Estimates for ideal, clean interfaces

compound & method & work of separation [J/m²] \\
\hline
NbGa$_3$ (112)/Al (100) interface & ML-predicted r²SCAN+rVV10 & 2.27 \\
VRh$_3$ (100)/Ag (111) interface & ML-predicted r²SCAN+rVV10 & 3.17 \\